To the reader: each result here is what a machine-learned model estimates the named functional would give, not a calculation or measurement. Some random noise has been added.

The surrogate DFT (r2SCAN) result for the interfacial segregation energy of a single Li interstitial where a-Ho2Si2O7 meets Si (100) (remark: an idealized interface; a learned potential made the glass) is -3.01 eV.
In the case of Zn on a host lattice site where ZrC meets SiGe (100) (remark: an idealized interface), the best-site segregation energy from surrogate DFT (r2SCAN) is about -1.3 eV.
Result for Lu5Si3 (relaxed from COD 7222809) on Ge (100) with the N interstitial at the interface (remark: an idealized interface), surrogate DFT (r2SCAN) level, interfacial segregation energy (energy at the preferred interface site, taking the semiconductor interior as zero): about -3.6 eV.
In the surrogate DFT (r2SCAN) description of Bi at a site normally held by Si located at the SiGe (100)/a-Al0.9Mg0.1O1.45 boundary (remark: an idealized interface; a learned potential made the glass), the segregation energy (best interface site versus semiconductor bulk, negative values favour pile-up) is -0.59 eV.
At the surrogate DFT (r2SCAN) level, the bulk-to-interface segregation energy for BaGe6 on Si (110) with substitutional Al on the Si site at the interface (remark: an idealized interface) is -0.57 eV.
According to surrogate DFT (r2SCAN), the segregation energy per atom (most stable interface position minus a position inside the semiconductor) for one Si atom in place of a host Ge atom at the interface between NiGa (CsCl type) and Ge (100) (remark: an idealized interface) equals -0.5 eV.
With exchange and correlation described by surrogate DFT (r2SCAN), the interfacial segregation energy for the ZrSi/Ge (100) heterointerface hosting the Al-on-Ge substitution (remark: an idealized interface) is about -0.6 eV.
For the segregation energy per dopant atom of H at an interstitial site sitting between the a-AlLaO3 film and the Ge (100) surface (remark: an idealized interface; a learned potential made the glass), surrogate DFT (r2SCAN) yields -2.2 eV.
Entry for the NbPt2/Si (110) interface with substitutional Ge (remark: an idealized interface): surrogate DFT (r2SCAN) segregation energy per atom (most stable interface position minus a position inside the semiconductor) = 0.0 eV.
Going by surrogate DFT (r2SCAN), the best-site segregation energy (interface minus semiconductor interior) for a single Zr interstitial at the interface of V3Si on Si (110) (remark: an idealized interface) should be -2.2 eV.
Note on the NbSi2/SiGe (100) interface with the Co_i defect (remark: an idealized interface): dopant segregation energy with surrogate DFT (r2SCAN) is -3.0 eV.
Surrogate DFT (r2SCAN) | a single Pd interstitial located at the Ge (100)/Os boundary (remark: an idealized interface) | segregation energy (minimum dopant energy over interface sites minus its energy within the semiconductor) | about -1.98 eV
As for the Ga_Si substitutional defect at the interface that Si (111) forms with Sc5Si3 (remark: an idealized interface), the dopant segregation energy (positive if the dopant prefers the semiconductor interior to every interface site) with surrogate DFT (r2SCAN) comes out at -0.85 eV.
Surrogate DFT (r2SCAN) segregation energy (minimum dopant energy over interface sites minus its energy within the semiconductor) for the Au interstitial at the interface of Al on Si (110) (remark: an idealized interface): -4.2 eV.
The dopant segregation energy (best interface site relative to the semiconductor interior, negative if the interface is preferred) that surrogate DFT (r2SCAN) assigns to Ru at an interstitial site sitting between the Ni3Si (Cu3Au type) film and the Ge (111) surface (remark: an idealized interface) is -2.48 eV.
